Within ML-r2SCAN+rVV10 with HSE06 band edges, Ag3Sn(001)/Ba2ZnBi2(010) (remark: this method failed a lab check) is found to have an electron injection barrier of 0.2 eV.

the AlLa3S6 (131) surface (No. 36) was studied in ML-r²SCAN, where its γ_surf equals 0.6 J/m².

Within ML-DD-RSH-CAM, a N_S center in BaCu2S4Sn (No. 152) (remark: further charges may be stable) is found to have a transition level ε(-/0) measured from the VBM of 1.4 eV.

Within ML-r2SCAN+U, a neutral O vacancy in Ni(NO3)2·2H2O (P21/c) (O-rich) is found to have a formation energy E_f of 1.6 eV.

Within ML-r2SCAN+rVV10, a neutral Y vacancy in YbYS3 (Cmcm) (Y-rich) is found to have a formation energy E_f of 8.9 eV.

A Mg_Al center in Al4BaO7 (No. 62) was studied in ML-HSE06 (remark: further charges may be stable), where its transition level ε(-/0) measured from the VBM equals 1.1 eV.

Within ML-r2SCAN+rVV10, the Cl5S9Se6Y20 (102) surface (No. 129) is found to have a γ_surf of 0.8 J/m².

Within ML-r²SCAN, the MgO4Se (102) surface (No. 82) is found to have a γ_surf of 0.5 J/m².

Within ML-r²SCAN, LaGaCl6 (R-3) is found to have a r2SCAN-calculated ε_inf of 3.2.

InAs0.8125Sb0.1875/Al0.9375Ga0.0625Sb on InP(001) was studied in ML-HSE06+SOC (remark: this method failed a lab check), where its VBO (first layer − the second layer) equals -0.1 eV.

O24Sn7TaV3W2 (No. 161) was studied in ML-r2SCAN+U, where its ΔHf equals -2.1 eV per atom.

IrO4Sr2 (No. 14) was studied in ML-r²SCAN, where its average electron effective mass equals 17 mₑ.

Within ML-r2SCAN+rVV10 with HSE06 band edges, Fm-3m YB12(100) on Pnma GeSe(100) (remark: this method failed a lab check) is found to have an electron injection barrier of 0.6 eV.

Within ML-r2SCAN+rVV10, the Al6BaRh (110) surface (No. 123) is found to have a workfunction of 3.8 eV.

SrSe(100) covered by WSe2(0001) was studied in ML-r2SCAN+rVV10 (remark: this method failed a lab check), where its interfacial work of separation equals 0.3 J/m².

Within ML-r²SCAN, In dissolved in Al at 500 K is found to have a Gibbs energy of GB segregation of -0.5 eV.